Estimated by a model fitted to DFT

{"compound": "L12 NbIr3(111)/rhombohedral InSe(0001) interface", "method": "estimated r²SCAN+rVV10", "remark": "this method failed a lab check: work of separation", "W_sep [J m⁻²]": 1.1}